crystal  symmetry  theory  shear modulus [GPa]
tetragonal Pb2BaNa  P4/mmm  ML-DFT-r2SCAN  16.4
tetragonal Bi2V36Al3Ca2As9  I-4m2  ML-DFT-r2SCAN  65
tetragonal CaSi2C2O  P4/nmm  ML-DFT-r2SCAN  119
tetragonal ordered Hg0.25Zn0.75S  I-42m  ML-DFT-r2SCAN  29.0